Neural-network predictions for possibly hypothetical materials.

## Ca$_2$Ge$_3$Mg$_4$S (space group P$\bar{4}$m2)
ML-r2SCAN meta-GGA results
plasma frequency ω$_p$: 4.11 eV

## Au$_2$LaSiSn$_7$ (space group P4/nmm)
ML-r2SCAN meta-GGA results
plasma frequency ω$_p$: 4.26 eV

## CoPtZnZr (space group F$\bar{4}$3m)
ML-r2SCAN meta-GGA results
plasma frequency ω$_p$: 3.63 eV

## AuNiRhSn (space group F$\bar{4}$3m)
ML-r2SCAN meta-GGA results
plasma frequency ω$_p$: 5.62 eV